All results below come from a machine-learned surrogate that estimates what the named method would give; none is a calculation or measurement. Some random noise has been added.

For TaN-ended ε-Fe2N-type Ta2N(11-21) covered first with Cl at 0.90 monolayer coverage and then with Tl(0001) (remark: this method has passed no lab check, and failed one on pairs that react), the relaxed work of separation (impurity left on the energetically preferred surface) at the ML-predicted r2SCAN+rVV10 level of theory is about 0.6 J/m2.
The relaxed film-substrate work of separation that ML-predicted r2SCAN+rVV10 assigns to Al-ended 211 MAX-type Ti2AlC(0001) covered first with a sheet density of 5.3e14 C atoms per cm² and then with Zn(0001) (remark: this method has passed no lab check, and failed one on pairs that react) is 1.18 J/m2.
Q: What is the ML-predicted r2SCAN+rVV10 work of adhesion (energy per area to part the interface into relaxed surfaces, leaving the impurity where the energy is lower) for Pb(001) in contact with MnP-type NiSi(111) across an interface containing C at a dose of 9.7e14 cm^-2 (remark: this method has passed no lab check, and failed one on pairs that react)? A: 0.8 J/m2.
The value we adopt for the ML-predicted r2SCAN+rVV10 work of separation after relaxation of a film of Tl(0001) on scheelite-type BaWO4(001) with B at a coverage of 2/3 ML at the interface (remark: this method failed a lab check: a work of adhesion's change between two substrates) is 0.6 J/m².
ML-predicted r2SCAN predicts the relaxed work of separation (cost per unit area of detaching the film, with the impurity on the more favourable face) for the Os(0001)/rutile-type GeO2(110) interface with B at 0.42 monolayer coverage (remark: not checked against measurements) to be 1.30 J/m².
According to ML-predicted r2SCAN, the relaxed separation energy per unit area for Au(001) deposited over 1.0e15 atoms/cm² of F on bixbyite-type Sc2O3(110) (remark: not checked against measurements) equals 1.30 J/m2.
The ML-predicted r2SCAN number for the relaxed interfacial work of separation of an interface holding 6.2 C atoms per square nanometre between Mo(110) and FeSi-type CoSi(110) (remark: not checked against measurements) is 3.00 J/m².
Entry for the In(101)-on-fluorite-type NiSi2(110) interface carrying Cl impurities at 5.9e14 cm⁻² (remark: this method has passed no lab check, and failed one on pairs that react): ML-predicted r2SCAN+rVV10 impurity-modified work of separation = about 0.70 J/m2.
With the ML-predicted r2SCAN functional, the relaxed adhesion energy (work per area to split the interface, minimized over which surface keeps the impurity) for CuAu(101) on tetragonal zirconia-type HfO2(101) with 13.4 atoms of Ti per square nanometre trapped beneath the film (remark: not checked against measurements) works out to 2.64 J/m².
